Rough figures, taken from calculations and perturbed at random.

Result for migration of the Re_Au–V_Au pair in fcc Au (Fm-3m), approximate r²SCAN level, solute–vacancy binding energy Eb (Eb > 0 for attraction): 0.08 eV.
The approximate r²SCAN result for the solute–vacancy binding energy Eb (Eb > 0 for attraction) of W migration by the vacancy mechanism in Rh (Fm-3m, fcc, on Rh's site, paired with a vacancy of Rh) is -0.1 eV.
The approximate r²SCAN value of the solute–vacancy binding energy Eb (Eb > 0 for attraction) for Ge migration by the vacancy mechanism in Pt (Fm-3m, fcc, on Pt's site, paired with a vacancy of Pt) is 0.3 eV.
The short answer is that the approximate r²SCAN solute–vacancy binding energy Eb (Eb > 0 for attraction) for migration of the Pt_Al–V_Al pair in fcc Al (Fm-3m) is 0.16 eV.
As for Cu migration by the vacancy mechanism in Nb (Im-3m, bcc, on Nb's site, paired with a vacancy of Nb), the solute–vacancy binding energy Eb (Eb > 0 for attraction) with approximate r²SCAN comes out at about 0.35 eV.
